## Ca4La3Sc2Nb3O19 (space group P-1)
ML-r²SCAN results
predicted band gap: 3.62 eV